A fitted model's guesses

formula, space group, theory, predicted lowest direct bandgap including spin-orbit interaction [eV]
cubic O3RbTa, #227, ML-DFT (r2SCAN), 3.3
rhombohedral NiO4Te, #146, ML-GW (G0W0 from r²SCAN), 2.3
monoclinic O5UZr, #15, ML-DFT (r2SCAN), 1.8
GaNbO4, Pnna, ML-DFT (r2SCAN), 3.7